ML estimates for possibly hypothetical materials (not first-principles results).

crystal  space group  case  method  result
Mg9CuAg2  P4/mmm  -  ML-DFT (r2SCAN)  cohesive energy with SOC 2.2 eV per atom
Y3CoTe  I-4m2  -  ML-DFT (r2SCAN)  elastic stiffness C12 39 GPa
KAlGeO4  I-4  -  ML-DFT (r2SCAN)  maximum d33 over all directions 5 pC/N
Mg2NiIr  Fm-3m  -  ML-DFT (r2SCAN)  ε″ (interband, 1.5 eV) 24
Ni5ZnAu4  Pna21  -  ML-DFT (r2SCAN)  transverse speed of sound 1.9 km s⁻¹
ZnLuPS  R3m  -  ML-DFT (r2SCAN)  polaron binding energy for electrons 30 meV
Sr2Ca3Sn  P63/mmc  -  ML-DFT (r2SCAN)  ε″ (interband, 2 eV) 10
InHf3Ti2N6  C2/m  -  ML-DFT (r2SCAN)  visible light transmission (VLT) through a 10 nm film 48 %
Zr2LiCo2  Immm  -  ML-DFT (r2SCAN)  Poisson's ratio ν 0.35
Ca2RhGe3  Pm  -  ML-DFT (r2SCAN)  tensile modulus 89 GPa
Zr3Nb6V9Mo2Pd4  C2  -  ML-DFT (r2SCAN)  CIELAB lightness L* 83
Sr3Nb2As4  Pnma  -  ML-DFT (r2SCAN)  elastic stiffness C11 86 GPa
Ba2Mg3As2O2  I4/mmm  (105)-oriented surface  ML-DFT (r2SCAN)  predicted Eg(surface) 1.0 eV
SrCeZn2Fe3Pd12  Pmm2  -  ML-DFT (r2SCAN)  minimum unscreened ħω_p over polarizations 2.4 eV
Ti6MnAs  P1  -  ML-DFT (r2SCAN)  DOS at the Fermi level 0.7 per eV per atom
Ba2BeSe3  C2  -  ML-r²SCAN+rVV10  electron effective mass along the c axis 0.6 m_0